Estimates, from a fitted model

Columns: ML-estimated band-gap energy [eV]; ML-estimated enthalpy of formation [eV/atom]; ML-estimated volume per atom [Å³/atom]; ML-estimated room-temperature thermal conductivity [W/(cm K)]
S0.3Se0.7 (P3_221, #154) = 2.1 -0.01 26.6 0.014
EuBe2Sb2 = 0.59 -0.50 22.7 0.066
Cd4SSe2O (I-42m, #121) = 1.7 -0.83 23.8 0.029
K2CaOs2O6 = 0.53 -1.76 13.73 0.030
Lu0.02Pr0.98VO4 (I4_1/amd, #141) = 3.4 -3.16 14.66 0.071
Ba0.01Sr0.99HgGeSe4 = 2.4 -0.89 27.7 0.0056
GdMn0.7Fe0.3O3 = 1.2 -2.92 11.78 0.024
EuCuTeSe4 = 0.72 -0.76 25.3 0.009
InSiO3 = 4.1 -2.42 13.49 0.13
Sc2.1Y0.9Fe5O12 = 1.9 -2.55 11.13 0.053
PdSe0.85S0.15O3 = 2.5 -0.86 15.03 0.039
AlAs0.11P0.89 = 2.3 -0.80 20.7 0.25
Ba2GaSbO6 = 3.0 -2.55 13.11 0.057
CuFe0.94Mn0.06O2 = 1.3 -1.34 11.36 0.062
LiIn5S8 = 2.2 -0.85 22.0 0.024
CsTbS4 = 2.5 -1.49 26.8 0.012